crystal, method, remark, reversible work per unit area to separate the interface into two free surfaces [J m⁻²]
Rh (111)–TiC (001) interface, ML-r2SCAN+rVV10, this method failed a lab check, 3.7
CuPd (110)–Ta2C (01−11) interface, ML-r2SCAN+rVV10, this method failed a lab check, 3.8
AgMg (110)–tetragonal zirconia-structured ZrO2 (001) interface, ML-r2SCAN+rVV10, this method failed a lab check, 1.1
Bi (0001)–Al-terminated Nb2AlC (0001) interface, ML-r2SCAN+rVV10, this method failed a lab check, 1.0
Ga (010)–CoSi (110) interface, ML-r2SCAN+rVV10, this method failed a lab check, 2.2
Pt3Sn(111) on V2C(111) (ζ-Fe2N structure), ML-r2SCAN+rVV10, this method failed a lab check, 3.6
Co (0001)–Na2O (110) interface, ML-r2SCAN+rVV10, this method failed a lab check, 1.2
Pd (001)–B-terminated VB2 (0001) interface, ML-r2SCAN+rVV10, this method failed a lab check, 4.2
Nb (110)–ReO3 (110) interface, ML-r2SCAN+rVV10, this method failed a lab check, 4.0
Pd (001)–TaSi2 (0001) interface, ML-r2SCAN+rVV10, this method failed a lab check, 5.0
CuZn (110)–zinc blende-structured SiC (110) interface, ML-r2SCAN+rVV10, this method failed a lab check, 2.5
Sn (100)–B-terminated TaB2 (0001) interface, ML-r2SCAN+rVV10, this method failed a lab check, 1.5
Al (111)–NiSi (011) interface, ML-r2SCAN+rVV10, this method failed a lab check, 2.3
Pt (111)–Na2O (111) interface, ML-r2SCAN+rVV10, this method failed a lab check, 0.8
CuZn (110)–YTaO4 (−111) interface, ML-r2SCAN+rVV10, this method failed a lab check, 0.7
Sc(0001) on Al-ended Ti2AlN(0001) (211 MAX structure), ML-r2SCAN+rVV10, this method failed a lab check, 3.1